# A fitted model's guesses for known or invented materials

We ran ML-r2SCAN on amorphous SiO2/HfO2 with a mixed-oxide dipole layer (75% Eu, 25% Ga) (remark: a learned potential made the glass; this method failed a lab check; the HfO2 is largely crystalline) and found that its change in threshold voltage is -0.326 V.